Estimates for ideal, clean interfaces

[surrogate r2SCAN+rVV10] trigonal Ni2In3 (01-11)/tetragonal WSi2 (101) stack: work of separation = 2.1 J m⁻²
[surrogate r2SCAN+rVV10] Fm-3m ThSe(100) on P-3m1 Ag2F(10-10): work of separation = 2.7 J m⁻²
[surrogate r2SCAN+rVV10] tetragonal Pt2Si (101)/trigonal Sc2C (01-11) stack: work of separation = 3 J m⁻²
[surrogate r2SCAN+rVV10] tetragonal TeO2 (110)/monoclinic In2Si2O7 (010) stack: work of separation = 1 J m⁻²
[surrogate r2SCAN+rVV10] tetragonal In (101)/orthorhombic SiS2 (100) stack (remark: this method failed a lab check: work of separation): work of separation = 0.2 J m⁻²
[surrogate r2SCAN+rVV10] tetragonal NbIr (110)/orthorhombic Ni3B (011) stack: work of separation = 4.8 J m⁻²
[surrogate r2SCAN+rVV10] monoclinic In2Ge2O7 (010)/cubic CeO2 (111) stack: work of separation = 1.1 J m⁻²
[surrogate r2SCAN+rVV10] tetragonal Y2BiO2 (103)/orthorhombic BaTiO3 (010) stack (remark: this method failed a lab check: work of separation): work of separation = 1.4 J m⁻²
[surrogate r2SCAN+rVV10] cubic PdGa (100)/tetragonal Mn3Ga (001) stack: work of separation = 2.8 J m⁻²
[surrogate r2SCAN+rVV10] cubic RbAu (110)/tetragonal CuInSe2 (103) stack: work of separation = 0.7 J m⁻²
[surrogate r2SCAN+rVV10] cubic LaNi2 (111)/rhombohedral Ga2O3 (0001) stack (remark: this method failed a lab check: work of separation): work of separation = 3.2 J m⁻²
[surrogate r2SCAN+rVV10] tetragonal Bi2MgO6 (110)/cubic CaO (100) stack: work of separation = 1.6 J m⁻²
[surrogate r2SCAN+rVV10] cubic K (110)/monoclinic ScTaO4 (110) stack (remark: this method failed a lab check: work of separation): work of separation = 0.7 J m⁻²
[surrogate r2SCAN+rVV10] hexagonal Tc (10-10)/tetragonal BaWO4 (001) stack (remark: this method failed a lab check: work of separation): work of separation = 1.1 J m⁻²
[surrogate r2SCAN+rVV10] tetragonal Co2B (211)/monoclinic MoO2 (010) stack: work of separation = 2 J m⁻²
[surrogate r2SCAN+rVV10] P6422 TaSi2(0001) on P63/mmc SrCuAs(0001) (remark: this method failed a lab check: work of separation): work of separation = 1.1 J m⁻²